{"formula": "trigonal CaBa2Sb2", "sg": "P3212, No. 153", "case": "at 300 K", "xc": "ML-r2SCAN+rVV10", "phonon thermal conductivity of the isotopically pure crystal [W/m·K]": 1.0}